Surrogate-model predictions

Calculations on Nb₃Ge(111) on a cubic La(111) substrate with ML-r2SCAN+rVV10 yield a work of separation (WoS) of 2.8 J/m2. Calculations on P63/mmc NbSe2(0001) on C2/c Pd5B2(201) with ML-r2SCAN+rVV10 yield a work of separation (WoS) of 1.4 J/m2. With ML-r2SCAN+rVV10, we obtain for Nd₂O₂S(0001) on a SrCaSi(100) substrate a work of separation (WoS) of 0.7 J/m2. With ML-r2SCAN+rVV10, we obtain for P-6m2 NbN(10-12) on P4/mbm Mo3B2(110) a work of separation (WoS) of 4.7 J/m2. Calculations on Fm-3m PaN(100) on I41/amd TiO2(101) with ML-r2SCAN+rVV10 (remark: this method failed a lab check: work of separation) yield a work of separation (WoS) of 2.3 J/m2. With ML-r2SCAN+rVV10, we obtain for FeNi₃(111) on an AlInAs₂(100) [zincblende (110)] substrate (remark: this method failed a lab check: work of separation) a work of separation (WoS) of 2.2 J/m2. With ML-r2SCAN+rVV10, we obtain for NbRu(101) on an AgAlTe₂(110) substrate (remark: this method failed a lab check: work of separation) a work of separation (WoS) of 2.1 J/m2. Calculations on F-43m BAs(100) on I-42m Zr3GeO8(001) with ML-r2SCAN+rVV10 yield a work of separation (WoS) of 2 J/m2.